{"formula": "PtLaSi3", "sg": "No. 107", "xc": "ML-r2SCAN meta-GGA", "plasma energy [eV]": 4.47}
{"formula": "Zn3YBa", "sg": "No. 63", "xc": "ML-r2SCAN meta-GGA", "plasma energy [eV]": 3.07}
{"formula": "IrPtW2Se10", "sg": "P-1", "xc": "ML-r2SCAN+rVV10", "plasma energy [eV]": 1.35}
{"formula": "IrRuTi2", "sg": "No. 123", "xc": "ML-r2SCAN meta-GGA", "plasma energy [eV]": 4.90}
{"formula": "Sn4CuRu", "sg": "No. 140", "xc": "ML-r2SCAN meta-GGA", "plasma energy [eV]": 3.76}
{"formula": "GaRuNiRe", "sg": "No. 216", "xc": "ML-r2SCAN meta-GGA", "plasma energy [eV]": 2.50}
{"formula": "Al3SiGe5Ir4Au6", "sg": "No. 70", "xc": "ML-r2SCAN meta-GGA", "plasma energy [eV]": 3.84}
{"formula": "AgPt3Ni2", "sg": "No. 156", "xc": "ML-r2SCAN meta-GGA", "plasma energy [eV]": 6.38}